an ML model of a learned potential predicts that melt-quenched amorphous gallium-silicon-tellurium-selenium (12 at.% Ga, 12 at.% Si, 63 at.% Te and 13 at.% Se) has a volumetric mass density of 4.9 g cm⁻³.